Predictions of a model fitted to DFT for possibly hypothetical materials (not calculations):

compound & space group & method & remark & result \\
\hline
Si3B22C4 & P1 & ML-DFT (r2SCAN) & - & enthalpy of formation -0.1 eV/atom \\
ML SnSe/As(0001) interface & - & ML-r2SCAN+rVV10 with HSE06 band edges & this method failed a lab check & electron injection barrier 1.0 eV \\
Ba2CaO3 & Immm & ML-hybrid DFT (HSE06) & - & ion-clamped dielectric constant 3.7 \\
Re(0001) bonded to WO3(001) (monoclinic tungsten trioxide structure) & - & ML-r2SCAN+rVV10 with HSE06 band edges & - & electron injection barrier 0.2 eV \\